Task: estimate the ML-DFT-r2SCAN result for ordered Al0.5Ga1.5VCoO6 (R3).
Answer: largest longitudinal g 18 mV m/N